Machine-learning estimates, not calculations

- C40 niobium digermanide (101̄0)/orthorhombic barium metaplumbate (121) interface: ML-estimated r2SCAN+rVV10 (remark: this method failed a lab check: work of separation) work of separation 3.3 J/m²
- orthorhombic indium monosulfide (010)/spinel magnesium scandium sulfide (110) interface: ML-estimated r2SCAN+rVV10 work of separation 0.7 J/m²
- cubic zirconium dodecaboride (110)/orthorhombic Cs₂P₃(001) interface: ML-estimated r2SCAN+rVV10 (remark: this method failed a lab check: work of separation) work of separation 0.6 J/m²
- tetragonal cobalt distannide (110)/zircon-type NbBO₄(110) interface: ML-estimated r2SCAN+rVV10 (remark: this method failed a lab check: work of separation) work of separation 1 J/m²
- orthorhombic iridium monosilicide (101)/cubic gadolinium oxide (110) interface: ML-estimated r2SCAN+rVV10 (remark: this method failed a lab check: work of separation) work of separation 1.5 J/m²
- tetragonal zirconium silicon sulfide (001)/monoclinic bismuth vanadate (010) interface: ML-estimated r2SCAN+rVV10 (remark: this method failed a lab check: work of separation) work of separation 1.1 J/m²
- Re(0001) on Ta-ended TaN(0001) (ε-TaN structure): ML-estimated r2SCAN+rVV10 (remark: this method has passed no lab check, and failed one on pairs that react) work of separation 6 J/m²
- orthorhombic Pt₂Ge₃(100)/cubic gallium antimonide (110) interface: ML-estimated r2SCAN+rVV10 (remark: this method failed a lab check: work of separation) work of separation 1.6 J/m²
- hexagonal tungsten mononitride (0001)/orthorhombic silver selenate (001) interface: ML-estimated r2SCAN+rVV10 (remark: this method failed a lab check: work of separation) work of separation 4.4 J/m²
- cubic Ta₃Al₂C(100)/monoclinic Nb₂Se(001) interface: ML-estimated r2SCAN+rVV10 work of separation 2.4 J/m²
- tetragonal zinc cyanamide (110)/tetragonal barium titanate (110) interface: ML-estimated r2SCAN+rVV10 work of separation 0.9 J/m²
- Pm-3n Mo3Si(110) on P-43m Cu3NbSe4(110): ML-estimated r2SCAN+rVV10 (remark: this method failed a lab check: work of separation) work of separation 2.7 J/m²
- Pm-3m HfRu(110) on Pm-3m CoAl(110): ML-estimated r2SCAN+rVV10 work of separation 4.4 J/m²
- Cmcm Zr3AlN(001) on I4/mcm Ta2Si(101): ML-estimated r2SCAN+rVV10 work of separation 3.6 J/m²
- cubic zinc selenide (110)/orthorhombic indium(I) iodide (010) interface: ML-estimated r2SCAN+rVV10 work of separation 0.3 J/m²
- hexagonal praseodymium bromide (101̄1)/tetragonal bismuth oxyiodide (001) interface: ML-estimated r2SCAN+rVV10 work of separation 0.2 J/m²